Machine-learning estimates, not calculations

nickel monoaluminide (110) in contact with Co-ended FeSi-structured cobalt monosilicide (111) by ML-estimated r²SCAN+rVV10 (remark: this method has passed no lab check, and failed one on pairs that react) => work of separation W$_{sep}$ 3 J/m^2
Pm-3m PrCd(111) on P4mm BaTiO3(100) by ML-estimated r²SCAN+rVV10 (remark: this method failed a lab check: work of separation) => work of separation W$_{sep}$ 2.3 J/m^2
film of CuAl(001) on strontium molybdate (001) by ML-estimated r²SCAN+rVV10 (remark: this method failed a lab check: work of separation) => work of separation W$_{sep}$ 1.1 J/m^2
film of Ti$_{5}$Si$_{4}$(101) on TaMoN(001) by ML-estimated r²SCAN+rVV10 => work of separation W$_{sep}$ 2.3 J/m^2
film of niobium diselenide (0001) on Nb$_{4}$AlC$_{3}$(0001) by ML-estimated r²SCAN+rVV10 => work of separation W$_{sep}$ 2.5 J/m^2
film of zirconium dodecaboride (111) on HfW$_{2}$(111) by ML-estimated r²SCAN+rVV10 => work of separation W$_{sep}$ 8.2 J/m^2
film of TbZn(100) on ZnO$_{2}$H$_{2}$(001) by ML-estimated r²SCAN+rVV10 (remark: this method failed a lab check: work of separation) => work of separation W$_{sep}$ 2.7 J/m^2
film of aluminum(100) on lanthanum dihydride (110) by ML-estimated r²SCAN+rVV10 => work of separation W$_{sep}$ 1.3 J/m^2
I4/mmm Th2N2Te(101) on R-3m RbDyS2(0001) by ML-estimated r²SCAN+rVV10 => work of separation W$_{sep}$ 0.8 J/m^2
nickel monoaluminide (110) in contact with Ti-ended 211 MAX-structured Ti$_{2}$GaC(0001) by ML-estimated r²SCAN+rVV10 (remark: this method has passed no lab check, and failed one on pairs that react) => work of separation W$_{sep}$ 4.2 J/m^2
film of tantalum nitride (11$\bar{2}$0) (P$\bar{6}$2m) on hafnium dihydride (101) by ML-estimated r²SCAN+rVV10 => work of separation W$_{sep}$ 3.1 J/m^2
film of ThRh$_{3}$(100) on dihafnium sulfide (0001) by ML-estimated r²SCAN+rVV10 => work of separation W$_{sep}$ 6.3 J/m^2
film of Ru$_{4}$Si$_{3}$(001) on TaNi$_{2}$(110) by ML-estimated r²SCAN+rVV10 => work of separation W$_{sep}$ 4.8 J/m^2
P63/mmc AgCoO2(0001) on Fm-3m SrCl2(110) by ML-estimated r²SCAN+rVV10 => work of separation W$_{sep}$ 0.7 J/m^2
film of Ba$_{2}$NF(0001) on aluminum arsenide (111)A by ML-estimated r²SCAN+rVV10 => work of separation W$_{sep}$ 1.3 J/m^2
film of ThNi$_{2}$(0001) on hexagonal molybdenum ditelluride (0001) by ML-estimated r²SCAN+rVV10 (remark: this method failed a lab check: work of separation) => work of separation W$_{sep}$ 1.4 J/m^2
film of TbZn(110) on tin selenide (111) (Cmcm) by ML-estimated r²SCAN+rVV10 (remark: this method failed a lab check: work of separation) => work of separation W$_{sep}$ 1.7 J/m^2
film of MgCu$_{2}$(111) on scandium trialuminide (100) by ML-estimated r²SCAN+rVV10 => work of separation W$_{sep}$ 3 J/m^2
osmium(0001) in contact with TiSi-ended Mn5Si3-structured pentatitanium trisilicide (0001) by ML-estimated r²SCAN+rVV10 (remark: this method has passed no lab check, and failed one on pairs that react) => work of separation W$_{sep}$ 5.3 J/m^2
film of dysprosium dihydride (111) on Sb$_{2}$Te(0001) by ML-estimated r²SCAN+rVV10 => work of separation W$_{sep}$ 1 J/m^2
film of dimolybdenum carbide (010) on dititanium nitride (111) by ML-estimated r²SCAN+rVV10 => work of separation W$_{sep}$ 4.6 J/m^2
film of ruthenium diphosphide (101) on orthorhombic cesium lead bromide (010) by ML-estimated r²SCAN+rVV10 => work of separation W$_{sep}$ 0.6 J/m^2
film of indium phosphide (110) on potassium niobate (010) by ML-estimated r²SCAN+rVV10 => work of separation W$_{sep}$ 0.9 J/m^2
film of nickel monoboride (111) on indium(I) iodide (010) by ML-estimated r²SCAN+rVV10 (remark: this method failed a lab check: work of separation) => work of separation W$_{sep}$ 0.7 J/m^2
Fm-3m CaSe(100) on Fm-3m Ba2MgWO6(100) by ML-estimated r²SCAN+rVV10 => work of separation W$_{sep}$ 1.4 J/m^2
Pm-3m Ni3Si(100) on F-43m BN(110) by ML-estimated r²SCAN+rVV10 (remark: this method failed a lab check: work of separation) => work of separation W$_{sep}$ 2.6 J/m^2
film of strontium(10$\bar{1}$0) on diyttrium carbide (10$\bar{1}$4) by ML-estimated r²SCAN+rVV10 => work of separation W$_{sep}$ 1 J/m^2
film of β-Co(111) on strontium zinc oxide (100) by ML-estimated r²SCAN+rVV10 (remark: this method failed a lab check: work of separation) => work of separation W$_{sep}$ 1.6 J/m^2
Pm-3m Sr3SnO(110) on P42/m PdS(101) by ML-estimated r²SCAN+rVV10 (remark: this method failed a lab check: work of separation) => work of separation W$_{sep}$ 2.1 J/m^2
film of lutetium(0001) on cesium lead chloride (100) by ML-estimated r²SCAN+rVV10 (remark: this method failed a lab check: work of separation) => work of separation W$_{sep}$ 2.4 J/m^2
Immm V3B4(001) on Cmcm VB(111) by ML-estimated r²SCAN+rVV10 => work of separation W$_{sep}$ 5 J/m^2
film of sodium(110) on Ir$_{3}$Si(101) by ML-estimated r²SCAN+rVV10 => work of separation W$_{sep}$ 1.8 J/m^2